{"formula": "TiSn2O6", "sg": "C2", "xc": "ML-r2SCAN", "mean LO phonon frequency ωLO [meV]": 73}
{"formula": "CuMgV2O6", "sg": "Amm2", "xc": "ML-r²SCAN+U", "mean LO phonon frequency ωLO [meV]": 65}
{"formula": "MgCdO2", "sg": "R3m", "xc": "ML-r2SCAN", "mean LO phonon frequency ωLO [meV]": 66}
{"formula": "SrZrV2O8", "sg": "C2", "xc": "ML-r2SCAN", "mean LO phonon frequency ωLO [meV]": 59}
{"formula": "AlPSe3O", "sg": "P1", "xc": "ML-r²SCAN+rVV10 and r²SCAN", "mean LO phonon frequency ωLO [meV]": 45}
{"formula": "Cs3PO4", "sg": "Pnma", "xc": "ML-r2SCAN", "mean LO phonon frequency ωLO [meV]": 30}
{"formula": "In3Bi2AsSe9", "sg": "R3m", "xc": "ML-r²SCAN+rVV10 and r²SCAN", "mean LO phonon frequency ωLO [meV]": 18}
{"formula": "Ge8Te7S", "sg": "P-1", "xc": "ML-r²SCAN+rVV10 and r²SCAN", "mean LO phonon frequency ωLO [meV]": 20}
{"formula": "MgAs2", "sg": "P21/c", "xc": "ML-r2SCAN", "mean LO phonon frequency ωLO [meV]": 30}
{"formula": "Ag2BGaTe4", "sg": "I-4", "xc": "ML-r²SCAN+rVV10 and r²SCAN", "mean LO phonon frequency ωLO [meV]": 23}
{"formula": "GeSe", "sg": "Pnma", "xc": "ML-r²SCAN+rVV10 and r²SCAN", "mean LO phonon frequency ωLO [meV]": 26}
{"formula": "GaPF3S", "sg": "P1", "xc": "ML-r²SCAN+rVV10 and r²SCAN", "mean LO phonon frequency ωLO [meV]": 39}